Machine-learning estimates, not calculations

| Formula | Space group | Case | Theory | Result |
|---|---|---|---|---|
| 4H-SiC | - | Al replacing a C atom next to As replacing a Si atom | ML-estimated HSE06 | energy gain upon Al_C(+1) + As_Si(+1) → Al_C–As_Si(+2) 0.33 eV |
| monoclinic HfO2 | P21/c | Sc-on-Hf substitution and one Re atom in place of a host Hf atom side by side | ML-predicted HSE06 | binding energy (attraction positive) for Re_Hf(+1) + Sc_Hf(-1) → Re_Hf–Sc_Hf(0) 0.29 eV |